Surrogate-model predictions (not first-principles results)

crystal & symmetry & functional & remark & result \\
\hline
silicon aluminum calcium oxide glass (Si$_{0.46}$Al$_{0.45}$Ca$_{0.09}$O$_{1.685}$) & - & ML-r²SCAN+rVV10 & a learned potential made the glass & dens. 2.6 g/cm³ \\
Se-As glass (29 at.% As, balance Se) & - & an ML model of a learned potential & - & dens. 4.2 g/cm³ \\
hexagonal SrErAsO & No. 186 & ML-r2SCAN meta-GGA & - & electron effective mass m* 0.4 m0 \\
monoclinic TaAs$_{2}$ (20$\bar{1}$) deposited on trigonal CaMg$_{2}$As$_{2}$ (0001) & - & ML-r²SCAN+rVV10 & this method failed a lab check & work per unit area to separate the interface into two free surfaces 0.9 J/m2 \\
monoclinic Ca$_{2}$Cu$_{2}$HfS$_{5}$ & No. 12 & ML-HSE06 hybrid DFT & - & high-frequency dielectric constant 6.6 \\
Pb(001) on ZrC(001) (rock salt structure) & - & ML-r²SCAN+rVV10 & this method failed a lab check & reversible work per unit area to separate the interface into two free surfaces 1.1 J/m2 \\
monoclinic Co$_{2}$Ti$_{2}$O$_{7}$ & No. 15 & ML-PBEsol+U & - & high-frequency dielectric constant 6.6 \\
cubic Zr$_{3}$Au$_{3}$GaIn$_{2}$ & No. 200 & ML-r2SCAN meta-GGA & - & Drude plasma frequency 1.8 eV \\
Y2ScMo3Ge4 & R-3m & ML-r2SCAN meta-GGA & - & modulus of rigidity 70 GPa \\
GaN covered by amorphous Ti$_{0.6}$B$_{0.4}$O$_{1.8}$ & - & ML-r²SCAN with hybrid band edges & a learned potential made the glass; this method failed a lab check & electron barrier height 1.2 eV \\
V2O4F & C2/m & ML-HSE06 hybrid DFT & - & high-frequency dielectric constant 4.3 \\
NaAlON glass (32.3 at.% Na, 26.4 at.% Al, 12.4 at.% O and 28.9 at.% N) & - & ML-r²SCAN+rVV10 & a learned potential made the glass & dens. 2.7 g/cm³ \\